A fitted model's guesses for real and hypothetical materials (not calculations):

compound; space group; theory; modulus of hydrostatic compression [GPa]
Mn2N; P4/nmm, tetragonal; ML-DFT (r2SCAN); 116